Estimates, from a fitted model

# ML-estimated incompressibility [GPa]; ML-estimated volume per atom [Å³]; ML-estimated melting point T_m [K]; ML-estimated heat of formation [eV/atom]
AsPd₂Sb₂ is 104 20.1 1000 -0.40
Al₃Zr₀.₉₅Sc₀.₀₅ is 100 17.30 1800 -0.53
Ru₂NbSb is 216 15.81 2000 -0.34
RbPO₂ is 23.8 18.64 840 -2.19
La₂Lu is 33.4 34.5 1300 -0.06
NaFe₀.₉₈Al₀.₀₂O₂ is 94 12.54 1500 -1.83
Rb₄Ge₂₃ is 53 23.8 800 -0.09
ScSiIr is 180 15.73 2300 -1.16
Ba₃Yb₂Se₆ is 47.4 30.1 1700 -2.18
Na(TmSb3)4 is 54 27.0 1200 -0.58
Mg₃Nb₃N is 126 16.73 1500 -0.42
NaMgBH₆ is 27.1 9.84 730 -0.24
CaEr₂O₄ is 124 13.68 2400 -3.73
Co₄Se is 141 12.66 1300 -0.05
Gd2S2(CN2) is 78 18.82 1600 -1.59
Al₀.₇₆Pd₀.₀₄Co₆.₃₂W₀.₈₈ is 209 11.57 1500 -0.09
Si₂Hg₆Se₇ is 31.5 26.6 800 -0.32
Co0.11Fe0.89O is 160 10.18 1500 -1.44
CaCoB₂O₅ is 108 10.30 1500 -2.59
La2Ho4TeIr4O20 is 151 12.72 1800 -2.43
Y₀.₉₉₂Pr₀.₀₀₈As₀.₉₉Se₀.₀₁O₄ is 141 13.04 1900 -2.70
YCO₃Br is 62 16.03 1300 -2.48
PdB is 209 10.32 1500 -0.20
As2Tl is 33.7 25.4 710 -0.02
Nd6Tl2Se9O12 is 61 19.24 1300 -2.07
Al₀.₈Co₁.₅₈Pt₄.₇₄W₀.₈₈ is 260 14.13 1700 -0.39
KMg₂CdH₇ is 32.2 12.19 720 -0.20
CaFePF is 83 15.18 1600 -2.07
orthorhombic perovskite ErAlO₃ is 211 10.07 2200 -3.77
Sn₀.₉₅Pd₀.₀₅Se is 34.8 26.7 980 -0.44
Gd2SiSO4 is 118 14.26 2000 -3.34
TlVTe₃ is 30.1 28.7 890 -0.33